{"formula": "RbSb2 (20-1) surface", "sg": "C2/m, No. 12", "case": "from the bulk band edges", "xc": "ML-r2SCAN+rVV10", "E_vac − E_VBM [eV]": 3.42}
{"formula": "Sc(0001) contact to 1L InSe", "xc": "ML-r2SCAN+rVV10 with HSE06 band edges", "remark": "this method failed a lab check", "Schottky barrier Φn [eV]": 0.91}
{"formula": "Te3Rh4S15O27", "sg": "R-3m, No. 166", "case": "at 300 K", "xc": "ML-r2SCAN+rVV10", "κL (isotopically pure) [W m-1 K-1]": 2.03}
{"formula": "K6PoTe2H2", "sg": "P312", "case": "(0001) surface", "xc": "ML-r2SCAN+rVV10", "γ_surf [J/m²]": 0.25}
{"formula": "Ca2RhPt3Zr4", "sg": "P-4m2, No. 115", "xc": "ML-DFT (r2SCAN)", "estimated energy gap [eV]": 0.00}
{"formula": "AgCuZnF6", "sg": "P-31c, No. 163", "xc": "ML-DFT (r2SCAN)", "G [GPa]": 19.2}
{"formula": "La3Mg2Al7", "sg": "R-3m, No. 166", "xc": "ML-DFT (r2SCAN)", "bulk elastic modulus [GPa]": 67}
{"formula": "Gd6Ga2O", "sg": "Fm-3m, No. 225", "xc": "ML-r2SCAN+rVV10", "enthalpy of formation [eV per atom]": -0.98}
{"formula": "LuWO4", "sg": "I41/a", "xc": "ML-hybrid DFT (HSE06)", "estimated energy gap [eV]": 1.64}
{"formula": "amorphous Al2O3-Ta2O5-SiO2-TiO2 (33.3 mol% Al2O3, 21.7 mol% Ta2O5 and 6.2 mol% TiO2, balance SiO2)", "xc": "an ML model of a learned potential", "mass density [g/cm^3]": 4.08}
{"formula": "amorphous Zr0.72Hf0.28OxNy (N/(N+O) = 0.11)", "xc": "ML-r2SCAN+rVV10", "remark": "a learned potential made the glass", "modulus of elasticity [GPa]": 146}
{"formula": "Al2Ga2NiPt3", "sg": "R-3m, No. 166", "xc": "ML-DFT (r2SCAN)", "estimated energy gap [eV]": 0.00}
{"formula": "Y0.6Ga0.4O1.5/GaN", "xc": "ML-r2SCAN with hybrid band edges", "remark": "a learned potential made the glass; this method failed a lab check", "electron injection barrier [eV]": 1.08}
{"formula": "LiTlSm2S4", "sg": "Cmcm", "xc": "ML-DFT (r2SCAN)", "remark": "4f levels left out", "estimated energy gap [eV]": 1.84}
{"formula": "LaB2Se4Cl", "sg": "P-1, No. 2", "xc": "ML-r2SCAN+rVV10", "isotropic average of the lattice thermal conductivity tensor at 300 K without isotopic disorder (phonon Boltzmann equation, r2SCAN meta-GGA) [W m-1 K-1]": 1.27}
{"formula": "SrCu/Al2O3 stack", "xc": "ML-DFT (r2SCAN)", "remark": "a learned potential made the glass; this method failed a lab check", "effective gate work function φm,eff [eV]": 3.30}
{"formula": "Cd3BeSe4", "sg": "P-43m", "case": "Al on Be's site, in the growth that favours it most", "xc": "ML-r2SCAN+rVV10 with HSE06 band edges", "remark": "further charges may be stable", "defect formation energy with EF halfway between the VBM and CBM [eV]": -0.70}
{"formula": "Na2B3PtS5", "sg": "Cmc21, No. 36", "xc": "ML-DFT (r2SCAN)", "static εr": 9.3}
{"formula": "velikite (Cu2HgSnS4)", "case": "Li at the Hg position", "xc": "ML-r2SCAN with HSE06 band edges", "remark": "further charges may be stable", "(0/-1) acceptor level above the valence band [eV]": 0.02}
{"formula": "amorphous Se64Te22Sb14", "xc": "ML-r2SCAN+rVV10", "remark": "a learned potential made the glass", "mass density [g/cm^3]": 5.01}
{"formula": "Mn9Al6Co3B20Rh2", "sg": "Pm", "xc": "ML-DFT (PBEsol)", "ρ(300 K) [μΩ-cm]": 52}
{"formula": "Sr3Ga2As4", "sg": "C2/c, No. 15", "xc": "ML-r2SCAN+rVV10", "remark": "without LO-TO splitting", "highest-frequency Γ mode without LO–TO splitting [cm-1]": 249}
{"formula": "Ag(001) on OsO2(101) (rutile structure)", "xc": "ML-r2SCAN+rVV10", "remark": "this method failed a lab check", "interface separation energy [J/m²]": 1.37}
{"formula": "C9H6FNO2", "sg": "P21/c", "case": "F vacancy", "xc": "ML-DD-RSH-CAM", "remark": "further charges may be stable", "(+1/0) donor level above the valence band [eV]": 1.58}
{"formula": "Pr6Mg3Cu2Sn3", "sg": "C2/m, No. 12", "xc": "ML-DFT (r2SCAN)", "ρ(300 K) [μΩ-cm]": 150}
{"formula": "Eu2Si2O7", "sg": "P21/c", "case": "neutral O vacancy, O-rich", "xc": "ML-DFT (r2SCAN)", "E_form [eV]": 3.48}
{"formula": "Hf3Pt4In", "sg": "R-3m, No. 166", "xc": "ML-DFT (r2SCAN)", "enthalpy of formation [eV per atom]": -1.03}
{"formula": "Cu4SbAs3P8S24", "sg": "Pm", "xc": "ML-r2SCAN+rVV10", "remark": "without LO-TO splitting", "highest-frequency Γ mode without LO–TO splitting [cm-1]": 609}
{"formula": "NbSe2(0001) deposited on InAs(110)", "xc": "ML-r2SCAN+rVV10 with HSE06 band edges", "remark": "this method failed a lab check", "Schottky barrier Φn [eV]": 0.00}
{"formula": "Hf2Sn4Ta2O13", "sg": "C2221", "xc": "ML-r2SCANh", "high-frequency dielectric constant": 5.50}
{"formula": "Sr8Bi5Se", "sg": "I-4, No. 82", "xc": "ML-r2SCAN+rVV10", "G [GPa]": 18.0}
{"formula": "Ga(010) on Zr-ended SrZrO3(101) (orthorhombic perovskite structure)", "xc": "ML-r2SCAN+rVV10", "remark": "this method failed a lab check", "interface separation energy [J/m²]": 1.05}